All results below come from a machine-learned surrogate that estimates what the named method would give; none is a calculation or measurement. Some random noise has been added.

If you need the segregation energy per dopant atom for a single Mn interstitial sitting between the RhSn2 film and the Si(111) surface (remark: an idealized interface), surrogate r2SCAN gives -1.4 eV.
[surrogate r2SCAN] The segregation energy (minimum dopant energy over interface sites minus its energy within the semiconductor) for interstitial Cu placed at the Ca5Ge3-on-Ge(001) interface (remark: an idealized interface) is about -0.9 eV.
With exchange and correlation described by surrogate r2SCAN, the segregation energy (negative when the best interface site is more stable than a site inside the semiconductor) for substitutional Ga at the interface between CaAl2 and Si(111) (remark: an idealized interface) is about -1.11 eV.
As for the Ca5Ge3/Si(110) interface with substitutional S (remark: an idealized interface), the segregation energy (minimum dopant energy over interface sites minus its energy within the semiconductor) with surrogate r2SCAN comes out at -3.5 eV.
Going by surrogate r2SCAN, the segregation energy per dopant atom for a single H interstitial at the interface of Os on Si(110) (remark: an idealized interface) should be -1.31 eV.
Turning to the F_i defect at the buried interface of amorphous Y2Zr2O7-covered Si3Ge(001) (remark: an idealized interface; a learned potential made the glass), the surrogate r2SCAN best-site segregation energy (interface minus semiconductor interior) amounts to -1.79 eV.
